amorphous GaTeSe (atomic ratio Ga:Te:Se = 18:17:65) | ML-r²SCAN with HSE06's shift (remark: a learned potential made the glass; this method failed a lab check) | predicted optical band gap (Tauc) 1.00 eV
amorphous Si48Co40P12 oxide | ML-r²SCAN with HSE06's shift (remark: a learned potential made the glass; this method failed a lab check) | predicted optical band gap (Tauc) 4.45 eV
amorphous Ge$_{12.9}$Sn$_{11.8}$In$_{7.2}$Zn$_{3.9}$O$_{64.2}$ | ML-r²SCAN with HSE06's shift (remark: a learned potential made the glass; this method failed a lab check) | predicted optical band gap (Tauc) 2.68 eV
amorphous In$_{34.1}$B$_{8.2}$Ca$_{3.2}$O$_{30.6}$N$_{24}$ | ML-r²SCAN with HSE06's shift (remark: a learned potential made the glass; this method failed a lab check) | predicted optical band gap (Tauc) 1.95 eV
amorphous Ta48Hf21Se31 | ML-r²SCAN with HSE06's shift (remark: a learned potential made the glass; this method failed a lab check) | predicted optical band gap (Tauc) 2.64 eV
amorphous MgTeS (atomic ratio Mg:Te:S = 57:24:19) | ML-r²SCAN with HSE06's shift (remark: a learned potential made the glass; this method failed a lab check) | predicted optical band gap (Tauc) 2.45 eV
amorphous B$_{21.6}$Si$_{10.8}$K$_{9.1}$O$_{58.5}$ | ML-r²SCAN with HSE06's shift (remark: a learned potential made the glass; this method failed a lab check) | predicted optical band gap (Tauc) 6.97 eV
amorphous Hf$_{13.7}$Al$_{10.2}$Si$_{8.1}$Ti$_{3.2}$O$_{65}$ | ML-r²SCAN with HSE06's shift (remark: a learned potential made the glass; this method failed a lab check) | predicted optical band gap (Tauc) 4.45 eV